Task: estimate the ML-r²SCAN+rVV10 result for CaPbSe4Sr2 (P2/m, No. 10).
Answer: average acoustic velocity 2.66 km/s

Q: What does ML-r²SCAN+U give for Mn2Ni6O12Si (P6_3/m, No. 176)?
A: The average acoustic velocity is 4.31 km/s.

Task: estimate the ML-r²SCAN+rVV10 result for As2PSbSc4 (P2/m, No. 10).
Answer: average acoustic velocity 3.81 km/s

Task: estimate the ML-r²SCAN+rVV10 result for As2C3PSr12 (Cmcm, No. 63).
Answer: average acoustic velocity 2.35 km/s

Task: estimate the ML-r²SCAN result for BaCdO8S2 (C2/m, No. 12).
Answer: average acoustic velocity 2.62 km/s

Q: What does ML-r²SCAN give for Au4FeTa3 (P4/mmm, No. 123)?
A: The average acoustic velocity is 2.00 km/s.

Q: What does ML-r²SCAN give for TaNb4Pt (P21/m)?
A: The average acoustic velocity is 2.66 km/s.

Task: estimate the ML-r²SCAN+rVV10 result for BaMg2P2 (Fddd, No. 70).
Answer: average acoustic velocity 3.27 km/s

Task: estimate the ML-r²SCAN result for Al4Ca4HfPd2Sr6Zr3 (I-4m2, No. 119).
Answer: average acoustic velocity 2.49 km/s

Q: What does ML-r²SCAN give for GaIrSn4 (I422, No. 97)?
A: The average acoustic velocity is 2.24 km/s.

Q: What does ML-r²SCAN give for AlAu18Fe6Ga2 (P1, No. 1)?
A: The average acoustic velocity is 1.54 km/s.

Q: What does ML-r²SCAN give for CuSb2Zr6 (P-62m, No. 189)?
A: The average acoustic velocity is 3.34 km/s.

Q: What does ML-r²SCAN give for La2MgY2Zn (P4mm, No. 99)?
A: The average acoustic velocity is 2.36 km/s.

Q: What does ML-r²SCAN give for AgAu6Pt (P4/mmm, No. 123)?
A: The average acoustic velocity is 1.35 km/s.

Q: What does ML-r²SCAN give for Ba2Ga4PtSn (Amm2, No. 38)?
A: The average acoustic velocity is 2.01 km/s.

Q: What does ML-r²SCAN give for CuMg3Pt2Y3 (Pmmn, No. 59)?
A: The average acoustic velocity is 2.14 km/s.

Task: estimate the ML-r²SCAN result for CaAl4Ge2O10(OH)2 (Cc).
Answer: average acoustic velocity 4.65 km/s

Q: What does ML-r²SCAN+rVV10 give for RhSrY (I4mm, No. 107)?
A: The average acoustic velocity is 2.08 km/s.

Task: estimate the ML-r²SCAN result for Pu4Cr3ReB16 (I4/mmm).
Answer: average acoustic velocity 4.68 km/s

Q: What does ML-r²SCAN give for HfNiAuAl (P-421m)?
A: The average acoustic velocity is 1.91 km/s.

Task: estimate the ML-r²SCAN+rVV10 result for Cl2Cu3H6S6Zn (P-3m1, No. 164).
Answer: average acoustic velocity 2.31 km/s

Q: What does ML-r²SCAN give for CuRh4Y2Zn3 (P-4m2, No. 115)?
A: The average acoustic velocity is 2.04 km/s.

Q: What does ML-r²SCAN give for Al3Au2Ni (P-4m2, No. 115)?
A: The average acoustic velocity is 2.36 km/s.

Task: estimate the ML-r²SCAN result for WAlSi (Fdd2).
Answer: average acoustic velocity 4.05 km/s

Q: What does ML-r²SCAN give for Ir3PdSi7 (P6_3/mmc, No. 194)?
A: The average acoustic velocity is 3.20 km/s.

Q: What does ML-r²SCAN+rVV10 give for BaDy5Hf2Te9 (Fm-3m, No. 225)?
A: The average acoustic velocity is 2.16 km/s.

Q: What does ML-r²SCAN give for Hf6ReS (Pm-3, No. 200)?
A: The average acoustic velocity is 2.05 km/s.

Q: What does ML-r²SCAN give for CdCu4ScSe8Si2 (P-1, No. 2)?
A: The average acoustic velocity is 2.34 km/s.

Task: estimate the ML-r²SCAN result for Lu2O7Y2 (Fd-3m, No. 227).
Answer: average acoustic velocity 3.57 km/s

Q: What does ML-r²SCAN give for CCrTa (Pmmn, No. 59)?
A: The average acoustic velocity is 3.89 km/s.

Q: What does ML-r²SCAN+rVV10 give for La4PS2Se (P2/m, No. 10)?
A: The average acoustic velocity is 3.10 km/s.

Task: estimate the ML-r²SCAN result for Au2BaInMg (I-4m2, No. 119).
Answer: average acoustic velocity 1.55 km/s